Estimates for ideal, clean interfaces

Within ML-r2SCAN+rVV10, lanthanum monosulfide (100) (Fm-3m) on a titanium diantimonide (110) (I4/mcm) substrate is found to have an ideal work of separation of 1.47 J/m^2.
Pd2Ge(10-10) (P-62m) on an InGaO3(10-12) (P6_3/mmc) substrate was studied in ML-r2SCAN+rVV10 (remark: this method failed a lab check: work of separation), where its ideal work of separation equals 1.95 J/m^2.